body-centered tetragonal indium, dilute Cu impurity | ML-DFT-r2SCAN | solution energy relative to the elemental solute: 0.77 eV
zirconium (space group P63/mmc), dilute Os impurity | ML-DFT-r2SCAN | solution energy relative to the elemental solute: 0.48 eV
cobalt (space group P63/mmc), dilute Ga impurity | ML-DFT-r2SCAN | solution energy relative to the elemental solute: -0.43 eV
Sb (space group R-3m), dilute Sn solute | ML-r2SCAN+rVV10 | solution energy relative to the elemental solute: 0.05 eV
gold, dilute Mn impurity | ML-DFT-r2SCAN | solution energy relative to the elemental solute: -0.88 eV
niobium metal, dilute Ba impurity | ML-DFT-r2SCAN | solution energy relative to the elemental solute: 4.02 eV
rhenium (space group P63/mmc), dilute Sn impurity | ML-DFT-r2SCAN | solution energy relative to the elemental solute: 1.31 eV
Sn (space group Fd-3m), dilute Hf solute | ML-DFT-r2SCAN | solution energy relative to the elemental solute: 2.01 eV